crystal	symmetry	theory	valence spin splitting [meV]
ordered Ga0.5In0.5I2	P31m	ML-r²SCAN + spin-orbit coupling	3.27
Eu2Mg7F18	P-1	ML-r²SCAN + spin-orbit coupling	0.00
Nd3O4F	R-3m	ML-r²SCAN + spin-orbit coupling	0.00
C30H24Cl2N8O2	P-1	ML-r²SCAN + spin-orbit coupling	0.00
Ca5MgSe6	C2/m	ML-r²SCAN + spin-orbit coupling	0.00
Sr3BiN	P2_1/c	ML-r²SCAN + spin-orbit coupling	0.00
Al2GaAuO6	P4/mbm	ML-r²SCAN + spin-orbit coupling	0.00
Li2SiSe3	Cc	ML-r²SCAN + spin-orbit coupling	4.45